P21/c Pt5Se4(001) on I-42m Ag2ZnSnS4(001)
functional: ML-r²SCAN+rVV10 with HSE06 band edges
remark: this method failed a lab check
Schottky barrier to the conduction band: 0.6 eV

Pt(110) (Fm-3m)/LaAlO3(11-20) (R-3c) interface
functional: ML-r²SCAN+rVV10 with HSE06 band edges
remark: this method failed a lab check
Schottky barrier to the conduction band: 2.6 eV

LaB6(111) (Pm-3m)/SrCO3(001) (Pnma) interface
functional: ML-r²SCAN+rVV10 with HSE06 band edges
remark: this method failed a lab check
Schottky barrier to the conduction band: 2.4 eV

In(110) (I4/mmm)/BaZrN2(001) (P4/nmm) interface
functional: ML-r²SCAN+rVV10 with HSE06 band edges
remark: this method failed a lab check
Schottky barrier to the conduction band: 0.5 eV